Approximate values: calculated results with some random noise added.

For reference, the approximate HSE06 hybrid DFT metastable transition level below conduction band (+2/+1) for the hydrogen-sulfur pair (H_i–S_O) in m-hafnium oxide (remark: a level of S_O–H_i may be missing) is 4.4 eV.
Next is the oxygen-silicon pair (O_i–Si_Al) in corundum (alumina), where approximate HSE06 hybrid DFT puts the metastable transition level below conduction band (-1/-2) at about 0.69 eV.
The approximate HSE06 hybrid DFT result for the metastable transition level below conduction band (+2/+1) of the nitrogen-fluorine pair (N_O–F_O) in baddeleyite (zirconia) is about 3.79 eV.
With exchange and correlation described by approximate HSE06 hybrid DFT, the metastable transition level below conduction band (-1/-2) for the phosphorus-arsenic pair (P_Te–As_Te) in zinc-blende cadmium telluride is 1.08 eV.
In this work, the metastable transition level below conduction band (+1/0) for P on N's site next to interstitial Be in wurtzite GaN (P63mc) (remark: the host may rearrange around P_N–Be_i(0)) at the approximate HSE06 hybrid DFT level is 0.06 eV.
The metastable transition level below conduction band (0/-1) for an oxygen interstitial (O_i) in monoclinic hafnium oxide (P2_1/c, No. 14), according to approximate HSE06 hybrid DFT, is 2.74 eV.
The short answer is that the approximate HSE06 hybrid DFT metastable transition level below conduction band (0/-1) for the nitrogen-beryllium pair (N_O–Be_Ga) in β-gallium oxide (C2/m, No. 12) is about 2.01 eV.
Going by approximate HSE06 hybrid DFT, the metastable transition level below conduction band (-2/-3) for B on Al's site next to a vacancy of N in wurtzite AlN (P63mc) (remark: B_Al–v_N(-3) can rearrange into a lower defect; B_Al–v_N can rearrange into a lower defect) should be 0.3 eV.
If you need the metastable transition level below conduction band (-1/-2) for the vacancy-nitrogen pair (v_O–N_O) in hafnon (hafnium silicate), approximate HSE06 hybrid DFT gives 0.84 eV.
Q: What is the approximate HSE06 hybrid DFT metastable transition level below conduction band (+2/+1) for the magnesium-carbon pair (Mg_Zr–C_O) in monoclinic zirconia (P2_1/c, No. 14)? A: 1.79 eV.
The approximate HSE06 hybrid DFT metastable transition level below conduction band (-3/-4) for an oxygen–lanthanum divacancy (v_O–v_La) in hexagonal lanthanum oxide (P-3m1, No. 164) is about -0.07 eV.
The value we adopt for the approximate HSE06 hybrid DFT metastable transition level below conduction band (+1/0) of N on O's site next to Ta on Zr's site in monoclinic ZrO2 (P21/c) is 3.87 eV.
Note on the hydrogen-aluminum pair (H_i–Al_Sc) in cubic scandium oxide (Ia-3, No. 206) (remark: Al_Sc–H_i(-1) is lower with its parts further apart): metastable transition level below conduction band (0/-1) with approximate HSE06 hybrid DFT is 3.7 eV.
For the metastable transition level below conduction band (-3/-4) of O vacancy in wurtzite BeO (P63mc) (remark: some electrons of v_O(-4) may be the host's own; v_O(-4) has rearranged away from the named sites; v_O(-4) may not be converged; the host may rearrange around v_O(-4)), approximate HSE06 hybrid DFT yields about 0.81 eV.
The metastable transition level below conduction band (+2/+1) obtained with approximate HSE06 hybrid DFT for Si on La's site next to Si on La's site in hexagonal La2O3 (P-3m1) is about -0.22 eV.
When the oxygen-tin pair (O_i–Sn_Hf) in monoclinic hafnium oxide is treated with approximate HSE06 hybrid DFT, the metastable transition level below conduction band (-1/-2) is about 3.55 eV.
